Calculated results with some random noise added

With approximate HSE06, we obtain for N on B's site next to interstitial H in h-BN (P63/mmc) (remark: at or just beyond a band edge in HSE06) a (+/2+) thermodynamic transition level above the valence band edge of -0.27 eV.
With approximate HSE06, we obtain for a pair made of an O self-interstitial and an O self-interstitial in monoclinic ZrO2 (No. 14) a (4-/2-) thermodynamic transition level above the valence band edge of 2.42 eV.
With approximate HSE06, we obtain for a pair made of O at the N position and the N vacancy in AlN a (+/2+) thermodynamic transition level above the valence band edge of 3.38 eV.
With approximate HSE06, we obtain for a pair made of Lu at the Hf position and Mg at the Hf position in monoclinic HfO2 (No. 14) (remark: the host may rearrange around Lu_Hf–Mg_Hf(0); the host may rearrange around Lu_Hf–Mg_Hf(-1)) a (-/0) thermodynamic transition level above the valence band edge of 1.11 eV.
With approximate HSE06, we obtain for a pair made of Ge at the Al position and Ti at the Al position in sapphire (Al2O3) (remark: some electrons of Ge_Al–Ti_Al(-3) may be the host's own) a (3-/2-) thermodynamic transition level above the valence band edge of 7.54 eV.
Calculations on a pair made of Al at the Sc position and N at the O position in cubic Sc2O3 (No. 206) with approximate HSE06 (remark: the host may rearrange around Al_Sc–N_O(+3)) yield a (3+/4+) thermodynamic transition level above the valence band edge of 1.2 eV.
Calculations on a pair made of the N vacancy and a H interstitial in GaN with approximate HSE06 (remark: the atom fills the vacancy) yield a (0/2+) thermodynamic transition level above the valence band edge of 2.56 eV.